Machine-learning estimates, not calculations

We ran ML-predicted r2SCAN+rVV10 on the TiAl(101) [P4/mmm]/IrGe(011) [Pnma] interface and found that its work of separation is 3.25 J/m².
When the Os(10-11) [P63/mmc]/Ni(111) [Fm-3m] interface is calculated with ML-predicted r2SCAN+rVV10, the work of separation is 5.47 J/m².